## Ca$_4$Nb$_2$O$_9$ (space group P2$_1$/c), fluorine incorporated on the oxygen sublattice
ML-HSE results
remark: further charges may be stable
(+/0) thermodynamic transition level above the valence band edge: 4.39 eV

## PbTi$_3$O$_7$ (space group P2$_1$/m), bismuth incorporated on the lead sublattice
ML-HSE results
remark: further charges may be stable
(+/0) thermodynamic transition level above the valence band edge: 3.06 eV

## PtSnSe (space group Pca2$_1$), hydrogen interstitial
ML-HSE results
remark: further charges may be stable
(+/0) thermodynamic transition level above the valence band edge: 0.61 eV

## Mg$_4$V$_2$O$_9$ (space group P2$_1$), vanadium monovacancy
ML-HSE results
remark: further charges may be stable
(+/0) thermodynamic transition level above the valence band edge: 1.45 eV